These calculated values have been blurred a little, so none is exact

anatase TiO2, interstitial N atoms in the +3 charge state by approximate HSE06 => long-range migration barrier (in all three dimensions) 1.98 eV
hafnon, HfSiO4, Ti on Hf's site next to a vacancy of O by approximate HSE06 (remark: some electrons of Ti_Hf–v_O(-3) may be the host's own) => -2/-3 thermodynamic level (from VBM) 6.62 eV
4H-SiC, substitutional F on the C sublattice by approximate HSE06 => position of the 0/-1 level above the VBM 3.81 eV
quartz-type GeO2, nearest-neighbor pair of substitutional Y on the Ge sublattice and P at a Ge site by approximate HSE06 (remark: the host may rearrange around P_Ge–Y_Ge(+2); Y_Ge can rearrange into a lower defect; the host may rearrange around Y_Ge(+1)) => association energy for P_Ge(+1) + Y_Ge(+1) → P_Ge–Y_Ge(+2) 1 eV
bixbyite Sc2O3, complex of N in place of one O atom and Si at a Sc site by approximate HSE06 => binding energy with pair and constituents neutral 4.52 eV
w-AlN, Y on Al's site next to Zr on Al's site by approximate HSE06 => binding energy (positive if they attract) (between neutral defects) 0.3 eV
wurtzite GaN (space group P63mc), vacant N site with the Ga vacancy as its nearest neighbour by approximate HSE06 => energy gain upon v_Ga(-3) + v_N(+1) → v_Ga–v_N(-2) 2.65 eV
CuAu-I ordered InGaAs2, Zn_Ga-V_In complex, an ordered alloy by approximate HSE06 (remark: Zn_Ga–v_In(0) can rearrange into a lower defect; the host may rearrange around Zn_Ga–v_In(0); the host may rearrange around Zn_Ga–v_In(-2); at or just beyond a band edge in HSE06) => transition level for 0/-2 relative to the VBM 0.39 eV